Estimates, from a fitted model

Columns: ML-estimated enthalpy of formation [eV/atom]; ML-estimated hardness [HV]
S2TlYb, -1.52 180
ordered K0.5Li0.5Cu, 0.09 90
Cu1.69Ni0.31O, -0.68 260
CoOCl (P3m1), -0.99 390
Ti3K2O7, -3.06 526
Hg3Na5, -0.18 71
Al2TeO6, -2.48 1700
In2LaO4Cl, -2.44 370